Estimates, from a fitted model

# ML-estimated elastic constant C33 [GPa]; ML-estimated fusion temperature [K]
TmFe2Pt2C = 298, 1700
TmRu2B2 = 303, 2100
rhombohedral Cs3AsSe3 [R3m, #160] = 32.8, 870
TbEuO3 = 235, 2500
Be2PbO4 = 290, 1600
SrBrCl = 56, 1000
LiEu2GaSe4 = 79, 1400
Dy0.98Er0.02 = 77, 1600
Sr0.99Cu0.01O2H2 = 36.0, 1000
Zn0.5Cd0.5 = 57, 590
LaFe3Ni4 = 205, 1400
Sm2Cd3O6 = 199, 1800
tetragonal SnB2Mo5 [I4/mcm, #140] = 371, 2200